Learned estimates of DFT results for known or invented materials.

When HfN/Ge(111) is calculated with ML-r2SCAN with HSE06 band edges (remark: this method failed a lab check), the E_c − E_F at the interface is 0.62 eV.
We ran ML-r2SCAN, quasi-harmonic to first order on Sn8Ta2Zr3Hf4C5 [No. 74] and found that its mean linear thermal expansion coefficient at room temperature from r2SCAN is 8.2 ×10⁻⁶ K⁻¹.
We ran ML-r²SCAN on ZnPd2Sr2 [No. 15] and found that its bulk modulus B is 54 GPa.
When Ta2BeV [P4132] is calculated with ML-r²SCAN, the electrical resistivity at 300 K is 118 uOhm cm.
When ZrY3Na3S8 [No. 166] is calculated with ML-r²SCAN, the predicted E_gap is 2.20 eV.
When a vacant O site in SrRa3Sb2O9 [No. 194] (Δμ at the growth limit of lowest defect ΔH_f) is calculated with ML-r2SCAN with HSE06 band edges (remark: further charges may be stable), the defect formation energy with E_F halfway between the VBM and CBM is 1.05 eV.
We ran ML-r²SCAN on Ba2GeH2N3 [P21/c] and found that its clamped-ion dielectric permittivity ε(∞) is 4.74.
When Ag4MgY2Ge3 [No. 11] is calculated with ML-r²SCAN, the bulk modulus B is 87 GPa.